Estimates for ideal, clean interfaces

According to ML-predicted r2SCAN+rVV10, a rhombohedral Pd₂₀Te₇(112̄0)/body-centered cubic molybdenum(110) junction has an ideal work of separation (W_sep) of 3.91 J m⁻². At the ML-predicted r2SCAN+rVV10 level, a cubic boron arsenide (111)B/benitoite-type BaTiSi₃O₉(0001) junction shows an ideal work of separation (W_sep) of 1.31 J m⁻². According to ML-predicted r2SCAN+rVV10, Cmc21 MoP2(021) on P42/mmc PtS(110) (remark: this method failed a lab check: work of separation) has an ideal work of separation (W_sep) of 1.91 J m⁻². According to ML-predicted r2SCAN+rVV10, I41/amd LuVO4(110) on Pna21 ZnSiN2(100) has an ideal work of separation (W_sep) of 1.24 J m⁻². According to ML-predicted r2SCAN+rVV10, Cmcm ScGe(001) on Im-3 CoSb3(110) (remark: this method failed a lab check: work of separation) has an ideal work of separation (W_sep) of 1.75 J m⁻². According to ML-predicted r2SCAN+rVV10, a body-centered cubic sodium(110)/hexagonal lanthanum bromide (101̄0) junction (remark: this method failed a lab check: work of separation) has an ideal work of separation (W_sep) of 0.42 J m⁻². At the ML-predicted r2SCAN+rVV10 level, a face-centered cubic actinium(111)/orthorhombic beryllium silicon nitride (010) junction (remark: this method failed a lab check: work of separation) shows an ideal work of separation (W_sep) of 2.18 J m⁻². According to ML-predicted r2SCAN+rVV10, a rhombohedral trinickel diselenide (112̄0)/tetragonal cadmium tin arsenide (100) junction (remark: this method failed a lab check: work of separation) has an ideal work of separation (W_sep) of 1.81 J m⁻². At the ML-predicted r2SCAN+rVV10 level, an orthorhombic YGe₃(010)/rhombohedral Bi₃Se₄(0001) junction shows an ideal work of separation (W_sep) of 2.14 J m⁻². At the ML-predicted r2SCAN+rVV10 level, P63/mmc MoS2(0001) on I-42d ZnSnAs2(110) shows an ideal work of separation (W_sep) of 0.24 J m⁻². At the ML-predicted r2SCAN+rVV10 level, a cubic lead selenide (100)/cubic cadmium sulfide (110) junction shows an ideal work of separation (W_sep) of 0.38 J m⁻². At the ML-predicted r2SCAN+rVV10 level, a monoclinic Ni₃Sn₄(100)/trigonal praseodymium(III) oxide (0001) junction (remark: this method failed a lab check: work of separation) shows an ideal work of separation (W_sep) of 1.39 J m⁻².